These calculated values have been blurred a little, so none is exact

wurtzite GaN (space group P63mc), complex of a boron atom occupying a gallium site and a C_N substitution by approximate HSE06 (remark: B_Ga–C_N(+3) has rearranged away from the named sites) → +3/0 level below the conduction band minimum 2.41 eV
4H-SiC, Cl on C's site next to interstitial N by approximate HSE06 → depth of the 0/-1 level below the CBM 0.46 eV
wurtzite AlN, Ga substituting for Al next to S at a N site by approximate HSE06 → transition level below conduction band (+1/0) 0.24 eV
monoclinic ZrO2, nearest-neighbour configuration of a single La atom replacing Zr and Ti substituting for Zr by approximate HSE06 (remark: the host may rearrange around La_Zr–Ti_Zr(+1)) → +1/0 level below the conduction band minimum 4.83 eV
cubic GaAs, single Ga vacancy and a single Zn atom replacing Ga side by side by approximate HSE06 (remark: Zn_Ga–v_Ga can rearrange into a lower defect) → -3/-4 level below the conduction band minimum 0.04 eV
hafnon, HfSiO4, P replacing a Si atom paired with a Si_Hf substitution by approximate HSE06 → energy of the 0/-1 transition below the conduction band bottom 2.31 eV
zinc-blende ZnSe, vacant Zn site paired with a vacancy on the Zn site by approximate HSE06 (remark: v_Zn–v_Zn can rearrange into a lower defect) → transition level below conduction band (-3/-4) 0.19 eV
cubic BN, single Si atom replacing B adjacent to Si on the B sublattice by approximate HSE06 → distance of the +2/+1 level below the conduction band 1.85 eV
α-quartz SiO2, nearest-neighbour pair of S substituting for O and the Al-on-Si substitution by approximate HSE06 → transition level below conduction band (+1/0) 6.02 eV
cubic diamond (C), Sn_C-C_i complex by approximate HSE06 (remark: Sn_C–C_i(+2) may not be converged; Sn_C–C_i(+1) may not be converged; at or just beyond a band edge in HSE06) → transition level below conduction band (+2/+1) 5.41 eV